Estimates, from a fitted model

Columns: ML-estimated formation enthalpy per atom [eV/atom]; ML-estimated linear thermal expansion coefficient [10⁻⁶/K]; ML-estimated Young's modulus [gigapascals]; ML-estimated polycrystalline shear modulus [gigapascals]
Ag2W0.8Mo0.2O4, -1.33, 13, 30.6, 11.5
Ge3 H12 Hf2 I6 O10, -1.28, 21, 23.1, 9.3
LaAg2, -0.27, 16, 46.9, 16.4
H4 Na1 Nd1, -0.51, 24, 65, 27.2
Si1 Sn2, 0.03, 5.7, 77, 31.4
Au3 Sb4, -0.07, 15, 59, 19.6
Gd1 Ru1, -0.30, 10, 105, 40.2
Co2 Se1 (#14), -0.17, 16, 105, 39.3
Se12 W1 (#139), -0.09, 27, 26.6, 10.4
Ti0.8Be0.2H1.5, -0.45, 12, 118, 46.0
Br3 K1 Mg1, -1.94, 32, 27.7, 11.1
Cs1 Dy2 H7 (#62), -0.55, 17, 55, 22.3
As1 Fe4, -0.07, 11, 112, 38.7
Ti0.98Ni0.02Te2 (#164), -0.76, 16, 50, 20.2
Mn3 S4, -0.85, 16, 68, 26.9
Ni3 Ta5, -0.20, 8, 254, 93
InRu, -0.06, 11, 187, 73
Hf2 O1 (#194), -1.94, 7.9, 252, 102
ErFeS3, -1.45, 13, 95, 36.8
Eu3DyS6, -2.23, 13, 84, 33.1
Cd1 I6 K4, -1.45, 38, 15.6, 6.1
arsenic pentachloride (#194), -0.58, 32, 11.5, 4.42
Co1 Cr1, 0.03, 10, 277, 107
thallic sulfide, -0.24, 21, 26.1, 10.0